ML estimates (not simulated directly).

Calculations on GaInWO6 (P-31c) with ML-r²SCAN shifted to the HSE06 gap yield an ordinary-ray index of refraction at a wavelength of 589 nm of 2.29.
With ML-r²SCAN+rVV10 shifted to the HSE06 gap, we obtain for AuLiTl4I2 (I4/mmm) an ordinary-ray index of refraction at a wavelength of 589 nm of 3.77.
With ML-r²SCAN+rVV10 shifted to the HSE06 gap, we obtain for CdS2 (P63/mmc) an ordinary-ray index of refraction at a wavelength of 589 nm of 2.72.
With ML-r²SCAN+rVV10 shifted to the HSE06 gap, we obtain for VHCl2 (R3m) an ordinary-ray index of refraction at a wavelength of 589 nm of 2.11.
Calculations on Rb2W3O12Te (P31c) with ML-r²SCAN shifted to the HSE06 gap yield an ordinary-ray index of refraction at a wavelength of 589 nm of 2.12.
With ML-r²SCAN+rVV10 shifted to the HSE06 gap, we obtain for Sr4N2ClBr (R-3m) an ordinary-ray index of refraction at a wavelength of 589 nm of 2.21.
Calculations on K3H2Br (P-3m1) with ML-r²SCAN+rVV10 shifted to the HSE06 gap yield an ordinary-ray index of refraction at a wavelength of 589 nm of 1.64.
Calculations on Ca2Ba2O2TeSe (P3m1) with ML-r²SCAN+rVV10 shifted to the HSE06 gap yield an ordinary-ray index of refraction at a wavelength of 589 nm of 2.29.
With ML-r²SCAN shifted to the HSE06 gap, we obtain for PuPdCd2O6 (R3) an ordinary-ray index of refraction at a wavelength of 589 nm of 3.26.
Calculations on MgLiAs (P4/nmm) with ML-r²SCAN shifted to the HSE06 gap yield an ordinary-ray index of refraction at a wavelength of 589 nm of 3.12.
Calculations on Ac2SSe2 (P-3m1) with ML-r²SCAN+rVV10 shifted to the HSE06 gap yield an ordinary-ray index of refraction at a wavelength of 589 nm of 2.58.
Calculations on Ag3SF (R3) with ML-r²SCAN shifted to the HSE06 gap yield an ordinary-ray index of refraction at a wavelength of 589 nm of 2.77.